Surrogate-model predictions

interface between Be(0001) and SiO2(001) (α-cristobalite type) by ML-estimated r2SCAN+rVV10 (remark: this method failed a lab check: a work of adhesion's change between two substrates) → work of separation 1.8 J/m²